Learned estimates of DFT results for possibly hypothetical materials (not calculations)

ML-r2SCAN meta-GGA gives Li2B2Se5 [#15] an electronic band gap at the r2SCAN level without SOC of 1.91 eV.
ML-r2SCAN meta-GGA predicts that Sr2GaHO3 [#129] has an electronic band gap at the r2SCAN level without SOC of 3.28 eV.
ML-r2SCAN meta-GGA predicts that Fr2KBiF6 (francium potassium bismuth fluoride) [#1] has an electronic band gap at the r2SCAN level without SOC of 5.24 eV.
ML-r2SCAN meta-GGA predicts that As2PC9Se9O3 [P1] has an electronic band gap at the r2SCAN level without SOC of 0.85 eV.
ML-r2SCAN meta-GGA gives Ta3AlSb4O16 [#15] an electronic band gap at the r2SCAN level without SOC of 3.27 eV.
ML-r2SCAN meta-GGA gives Y2CuNbO4 [P-6m2] an electronic band gap at the r2SCAN level without SOC of 1.33 eV.
ML-r2SCAN meta-GGA gives AgGa2AsS2 [#119] an electronic band gap at the r2SCAN level without SOC of 0.71 eV.
ML-r2SCAN meta-GGA gives RbTlY2O4 (rubidium thallium yttrium oxide) [#187] an electronic band gap at the r2SCAN level without SOC of 2.93 eV.
ML-r2SCAN meta-GGA gives BaCaTiSnO6 [F-43m] an electronic band gap at the r2SCAN level without SOC of 3.52 eV.
ML-r2SCAN meta-GGA predicts that SrRuSbO6 [#149] has an electronic band gap at the r2SCAN level without SOC of 1.47 eV.
ML-r2SCAN meta-GGA predicts that Li2Pb2O3 [I213] has an electronic band gap at the r2SCAN level without SOC of 2.20 eV.
ML-r2SCAN meta-GGA predicts that CaTiF6 [Fm-3m] has an electronic band gap at the r2SCAN level without SOC of 5.43 eV.
ML-r2SCAN meta-GGA predicts that Cs2TbErO4 (cesium terbium erbium oxide) [#194] (remark: 4f levels left out) has an electronic band gap at the r2SCAN level without SOC of 3.36 eV.
ML-r2SCAN meta-GGA predicts that Cs2TlP (cesium thallium phosphide) [#38] has an electronic band gap at the r2SCAN level without SOC of 0.44 eV.
ML-r2SCAN meta-GGA gives HgP4N2H4Cl2 [#74] an electronic band gap at the r2SCAN level without SOC of 2.66 eV.
ML-r2SCAN meta-GGA predicts that Cs3Rb2Co2H20Rh3 [R-3m] has an electronic band gap at the r2SCAN level without SOC of 2.30 eV.
ML-r2SCAN meta-GGA predicts that C7H4BIF3KO [#14] has an electronic band gap at the r2SCAN level without SOC of 3.46 eV.
ML-r2SCAN meta-GGA predicts that Ba8O4Se3S [#215] has an electronic band gap at the r2SCAN level without SOC of 2.19 eV.
ML-r2SCAN meta-GGA predicts that Cd5Ga2Sb2S5 [#44] has an electronic band gap at the r2SCAN level without SOC of 0.64 eV.
ML-r2SCAN meta-GGA gives K2Ga2S3 (potassium gallium sulfide) [#12] an electronic band gap at the r2SCAN level without SOC of 2.33 eV.
ML-r2SCAN meta-GGA predicts that WO(P2O7) [#62] has an electronic band gap at the r2SCAN level without SOC of 2.55 eV.
ML-r2SCAN meta-GGA predicts that HfIn2SiNiS6 [Cmcm] has an electronic band gap at the r2SCAN level without SOC of 0.49 eV.
ML-r2SCAN meta-GGA predicts that N2H6Te2 [#43] has an electronic band gap at the r2SCAN level without SOC of 1.23 eV.
ML-r2SCAN meta-GGA predicts that PtCrO4 (platinum chromium oxide) [#15] has an electronic band gap at the r2SCAN level without SOC of 0.88 eV.
ML-r2SCAN meta-GGA predicts that LiSeH [#160] has an electronic band gap at the r2SCAN level without SOC of 3.53 eV.
ML-r2SCAN meta-GGA predicts that SrP3 [Aea2] has an electronic band gap at the r2SCAN level without SOC of 0.46 eV.
ML-r2SCAN meta-GGA predicts that Mg2AlIn2Cu3Te8 [Fddd] has an electronic band gap at the r2SCAN level without SOC of 0.81 eV.
ML-r2SCAN meta-GGA predicts that Ba2BeZnSn2As8 [F-43m] has an electronic band gap at the r2SCAN level without SOC of 0.37 eV.
ML-r2SCAN meta-GGA predicts that B12H19N3O5 [#5] has an electronic band gap at the r2SCAN level without SOC of 5.14 eV.
ML-r2SCAN meta-GGA gives Ag8HfGe3Se4S8 [#8] an electronic band gap at the r2SCAN level without SOC of 1.07 eV.
ML-r2SCAN meta-GGA gives Ca2InSn2F16 (calcium indium tin fluoride) [#31] an electronic band gap at the r2SCAN level without SOC of 1.69 eV.